| Compound | Symmetry | Theory | Remark | Result |
|---|---|---|---|---|
| NbRh₂Au | #123 | ML-r2SCAN | - | formation energy from the elements -0.39 eV per atom |
| NiSnGe | #216 | ML-r2SCAN | - | unscreened plasma frequency 6.37 eV |
| amorphous Ge–Si–Se (4 at.% Ge, 19 at.% Si and 77 at.% Se) | - | ML-r²SCAN with HSE06's shift | a learned potential made the glass; this method failed a lab check | predicted optical gap E_opt from Tauc extrapolation 1.83 eV |
| Co₃As₂O₈ | #46 | ML-r²SCAN+U | without LO-TO splitting | top zone-centre optical mode 869 cm⁻¹ |